# Machine-learning estimates (not first-principles results)

ZrGe₂–InP(110) interface; ML-DFT-r2SCAN; interface energy per unit area: 0.33 J m-2
(100) Ni₂PdZr surface (space group P4/mmm); ML-DFT-r2SCAN; surface energy σ: 2.19 J m-2
amorphous indium aluminum oxide (Al/(In+Al) = 0.43); ML-r2SCAN+rVV10 (remark: a learned potential made the glass); tensile modulus: 120 GPa
Cu2HgO2 (space group C2/m); ML-r2SCAN+U; formation enthalpy: -0.52 eV per atom
Mg in the Ir matrix (T = 600 K); ML-DFT-r2SCAN; intergranular segregation free energy: -0.41 eV
CoGa₄IrP₄Ti₂ (space group P2/m); ML-DFT-r2SCAN; plasma frequency: 2.68 eV
Ag₆Ba₂Ge₃O₄₀Te₉ (space group P2₁); ML-DFT-r2SCAN; hole effective mass: 9.7 mₑ
As₃ScSe₆ (space group Pccn); ML-r2SCAN+rVV10; electron effective mass: 0.38 mₑ
Rb2H6TeO6Cl2 (space group Fmm2); ML-DFT-r2SCAN; formation enthalpy: -1.33 eV per atom
H₃I₄SiSr₂ (space group Pmm2); ML-r2SCAN+rVV10 (remark: without LO-TO splitting); highest phonon wavenumber at q = 0 (without LO–TO splitting): 1965 cm⁻¹
I₆InK₂Sc (space group R3); ML-r2SCAN+rVV10; incompressibility: 12.8 GPa
a-Si–Te–Se (44 at.% Si, 22 at.% Te and 34 at.% Se); an ML model of a learned potential; ρ_mass: 3.51 g/cm3
(110) GeHgS₄Sr surface (space group Ama2); ML-r2SCAN+D4; E_vac − E_VBM: 6.40 eV
NiCoTe4 (space group C2/m); ML-DFT-HSE06; estimated electronic band gap: 0.00 eV
C₃Ga₃Ti₄Y₂ (space group C2/c), neutral Vac_C defect, C-rich; ML-DFT-r2SCAN; formation enthalpy: 2.81 eV
(100) CaY₂Zn₂ surface (space group P4/mbm); ML-DFT-r2SCAN; surface energy σ: 1.03 J m-2
Na₂O₄RbV (space group I4̄2m); ML-r2SCAN+rVV10; estimated electronic band gap: 4.27 eV
CoNiO₁₂V₄ (space group P1); ML-DFT-HSE06; ion-clamped dielectric constant: 4.20
Ni₃Rh₂SiY₃Zn (space group P6₃/mmc); ML-DFT-r2SCAN; formation enthalpy: -0.70 eV per atom
(213̄4) Ag₂HgSe₄Sn surface (space group R3̄); ML-r2SCAN+rVV10; surface energy σ: 0.39 J m-2
a-AlBaOx (Al:Ba = 56:44); ML-r2SCAN+rVV10 (remark: a learned potential made the glass); tensile modulus: 64 GPa
(112̄0) Ba₃MgS₃Te₂ surface (space group P6₃/mcm); ML-r2SCAN+rVV10; work function: 2.68 eV
NaIn(IO3)4 (space group P21/c); ML-DFT-HSE06; estimated electronic band gap: 4.71 eV
CoO₆SbZn₂ (space group C2/m); ML-DFT-HSE06; ion-clamped dielectric constant: 4.56